Estimates, from a fitted model

Columns: ML-estimated Debye temperature [K]; ML-estimated volume per atom [Å³]; ML-estimated thermal conductivity k [W m⁻¹ K⁻¹]; ML-estimated highest Γ-point phonon frequency [cm⁻¹]
TbTa2Sb2: 221 22 10 220
SrCu$_2$As$_{1.9}$Sb$_{0.1}$: 251 19.1 13 200
Ba$_2$Cu$_2$NiO$_2$Te$_2$: 196 20 1.4 420
GeS$_2$Ta: 274 18.7 17 420
La$_2$N$_3$ (lanthanum nitride): 325 16.7 3.1 910
Tl$_2$Eu$_3$Se$_4$ (thallium europium selenide) (Fddd): 166 30 1.0 160
Ba$_{0.8838}$S$_{0.0982}$Nb$_{0.118}$Ga$_{0.9}$: 189 30 0.67 240
SmTaIr intermetallic: 207 20 8 200
Dy$_4$Sb$_3$ (dysprosium antimonide): 218 27 2.9 180
SmBiSe: 197 27 11 170
InNiPb₃C₆: 226 16.5 12 1200
Mo$_{0.948}$Al$_{0.954}$Ge$_{0.05}$Si$_{1.048}$: 579 14.3 11 460
Zn0.266Mn2.394Rh5B2: 362 12.3 14 500
CaPtS (calcium platinum sulfide): 256 19.8 16 300
CsNi$_2$S$_2$ (cesium nickel sulfide): 198 22 3.6 370
OSbSm: 242 21 11 430
AlTiPt$_2$ intermetallic: 237 15.0 10 290
BaSbSe$_3$: 177 30 0.57 220
Nb$_{0.75}$Ta$_{0.25}$Mg$_{1.23}$Te$_3$ (niobium tantalum magnesium telluride): 198 27 0.8 300
HLi$_3$MgO$_8$P$_2$: 617 9.7 2.1 1800
BaRu2: 157 21 7.7 260
CrPd$_{2.94}$Rh$_{0.06}$ intermetallic: 316 14.4 24 230
LuSc3S6: 347 21 2.3 370
Tb$_{0.6}$La$_{0.4}$BrIn$_5$: 184 26 23 180